Learned estimates of DFT results for materials that may not exist (not first-principles results)

ML-r2SCAN+rVV10 run on Li(110) on top of KCl(001) (remark: this method failed a lab check) finished: work of separation = 0.22 J/m²